Li$_{4}$MgPd$_{6}$ in P-6m2, hexagonal
functional: ML-DFT (r2SCAN)
intraband plasma frequency: 4.44 eV

BaAlO(H$_{2}$PO$_{4}$)(PO$_{4}$)·H$_{2}$O in P2$_{1}$/c, monoclinic
functional: ML-r2SCAN+U
CBM effective mass: 0.92 mₑ

As$_{2}$GeZn (102) surface in I-42d, tetragonal
functional: ML-DFT (r2SCAN)
E$_{surf}$: 0.73 J/m²

F-43m CdTe(110) deposited on R-3m AgInO$_{2}$(01-12)
functional: ML-r2SCAN+rVV10 with HSE06 band edges
valence-band offset (CdTe minus AgInO$_{2}$): 1.00 eV

Ca$_{3}$In$_{6}$O$_{16}$Sn$_{2}$ in P1, triclinic, O monovacancy (V$_\text{O}$)
functional: ML-DD-RSH-CAM
remark: further charges may be stable
donor level (0/+) above E$_{v}$: 3.95 eV

Lu$_{6}$O$_{12}$Rh in Pmn2$_{1}$, orthorhombic
functional: ML-DFT (r2SCAN)
remark: without LO-TO splitting
highest optical phonon frequency at Γ: 694 1/cm

BiO$_{8}$Se$_{2}$Tl in R-3, rhombohedral
functional: ML-r2SCAN+U
CBM effective mass: 0.74 mₑ

Nb2Cu4Tc3O18 in P63mc
functional: ML-hybrid DFT (HSE06)
estimated band gap: 0.07 eV